Estimated by a model fitted to DFT

We ran ML-predicted r2SCAN+rVV10 on a film of CuAu (110) [P4/mmm] on ZnSiO3 (100) [C2/c] (remark: this method failed a lab check: work of separation) and found that its interfacial work of separation is 1.21 J/m².
We ran ML-predicted r2SCAN+rVV10 on Al(111) on In2O3(11−20) (corundum structure) (remark: this method failed a lab check: a work of adhesion's change between two substrates) and found that its interfacial work of separation is 1.91 J/m².
When TiN (001)/Mo-terminated cubic perovskite-type SrMoO3 (001) is calculated with ML-predicted r2SCAN+rVV10 (remark: this method has passed no lab check, and failed one on pairs that react), the interfacial work of separation is 1.87 J/m².
When a film of RuO2 (110) [P42/mnm] on Cr5B3 (112) [I4/mcm] is calculated with ML-predicted r2SCAN+rVV10, the interfacial work of separation is 4.25 J/m².
When Pnma Ca2SiO4(110) on P-3m1 HfSe2(0001) is calculated with ML-predicted r2SCAN+rVV10, the interfacial work of separation is 0.32 J/m².
We ran ML-predicted r2SCAN+rVV10 on a film of Mo3Ge (100) [Pm-3n] on Zr3Si (100) [P42/n] and found that its interfacial work of separation is 4.39 J/m².
We ran ML-predicted r2SCAN+rVV10 on a film of MnPt (001) [P4/mmm] on CoPt (001) [P4/mmm] and found that its interfacial work of separation is 4.61 J/m².
When a film of TaSb2 (001) [C2/m] on BN (0001) [P63/mmc] is calculated with ML-predicted r2SCAN+rVV10 (remark: this method failed a lab check: work of separation), the interfacial work of separation is 0.37 J/m².